These calculated values have been blurred a little, so none is exact

compound & symmetry & case & functional & remark & result \\
\hline
monoclinic gallium sesquioxide & - & silicon–silicon defect pair (Si$_{Ga}$–Si$_{Ga}$) & approximate hybrid DFT (HSE06) & - & complex binding energy (Fermi level in the middle of the gap, energy released on pairing) 0.1 eV \\
monoclinic hafnium(IV) oxide & P2$_{1}$/c & sulfur–sulfur defect pair (S$_{O}$–S$_{O}$) & approximate hybrid DFT (HSE06) & a level of S_O–S_O may be missing & complex binding energy (S$_{O}^{×}$ + S$_{O}^{×}$ ⇌ (S$_{O}$-S$_{O}$)$^{×}$, energy released on pairing) 0.61 eV \\
4H-carborundum & - & beryllium–gallium defect pair (Be$_{Si}$–Ga$_{Si}$) & approximate hybrid DFT (HSE06) & - & complex binding energy (Be$_{Si}$′ + Ga$_{Si}$′ ⇌ (Be$_{Si}$-Ga$_{Si}$)′′, energy released on pairing) -0.49 eV \\
gallium mononitride (GaN) & - & silicon–hydrogen defect pair (Si$_{Ga}$–H$_{i}$) & approximate hybrid DFT (HSE06) & - & complex binding energy (neutral defects, energy released on pairing) 1.11 eV \\